Al32.4La7.6O60 glass
functional: ML-r2SCAN with HSE06's shift
remark: a learned potential made the glass; this method failed a lab check
estimated Tauc gap: 6.22 eV

Sn(SeO3)2 in P21/c, N on O's site
functional: ML-r2SCAN with HSE06 band edges
remark: further charges may be stable
transition level above valence band (+1/0): 1.56 eV